Estimates from a network trained on simulations for materials that may not exist:

crystal, space group, method, remark, top zone-centre optical mode [cm^-1]
Sr5In2P6, Pbam, ML-r2SCAN, without LO-TO splitting, 364
LaFe2Ni3Rh5, Cmcm, ML-r2SCAN, without LO-TO splitting, 300
SrAgP, P63/mmc, ML-r2SCAN, without LO-TO splitting, 239
HfV3O6, P1, ML-r²SCAN+U, without LO-TO splitting, 677
RbEu2F7, Cmmm, ML-r2SCAN, without LO-TO splitting, 477
cubic perovskite RbMgCl3, -, ML-r²SCAN+rVV10, without LO-TO splitting, 267
ZnIn64, P-43m, ML-r2SCAN, without LO-TO splitting, 152
Ca3Zn2O4Cl2, I4/mmm, ML-r2SCAN, without LO-TO splitting, 610
Cu2HgHfSe3S, Cm, ML-r2SCAN, without LO-TO splitting, 340
AlPSe2O2, P222, ML-r²SCAN+rVV10, without LO-TO splitting, 1017
Co2SnO4, Pnma, ML-r²SCAN+U, without LO-TO splitting, 673
Ca2MnZrN6, P21/c, ML-r2SCAN, without LO-TO splitting, 1378
Pb4Zr3MnO12, Pm, ML-r²SCANh, without LO-TO splitting, 747
SrHg2O2Cl2, P21/c, ML-r²SCAN+D4, without LO-TO splitting, 590
LaY2Ru, Pmmn, ML-r2SCAN, without LO-TO splitting, 161
BaTe2, Fd-3m, ML-r2SCAN, without LO-TO splitting, 137
LiGdGa2H2O5, Cmm2, ML-r2SCAN, without LO-TO splitting, 3199
Cd4SiS6, Cc, ML-HSE06, without LO-TO splitting, 548
Ag3Au3Se4S2O24, Pmn21, ML-r2SCAN, without LO-TO splitting, 1128
ThAg9Pd7F27, C2, ML-r²SCAN0, without LO-TO splitting, 570
Ca3SrLu2Bi2O12, P-1, ML-r2SCAN, without LO-TO splitting, 681
CsSiTe2, P42/nmc, ML-r²SCAN+rVV10, without LO-TO splitting, 469
C18H28FeN14O2Se2, P-1, ML-r²SCAN+rVV10, without LO-TO splitting, 3462
BaMnO2I, Cmcm, ML-r²SCAN+U, without LO-TO splitting, 633
CrCuWAuO8, Pbcm, ML-r²SCAN+U, without LO-TO splitting, 969
Li2SrP2O7, C2/c, ML-r2SCAN, without LO-TO splitting, 1183
Ba2BiInO6, Pn-3, ML-r2SCAN, without LO-TO splitting, 672
BaAcGaTiO6, P4/nmm, ML-PBE0, without LO-TO splitting, 771
MnCdSn2Te2Se2, P3m1, ML-r²SCAN+rVV10, without LO-TO splitting, 194
Hg6Ca2ZrTi7O24, R3, ML-r²SCANh, without LO-TO splitting, 798
Ba5As3P2O15, P1, ML-r2SCAN, without LO-TO splitting, 1076
Sc2GeSe5, P21/c, ML-r2SCAN, without LO-TO splitting, 314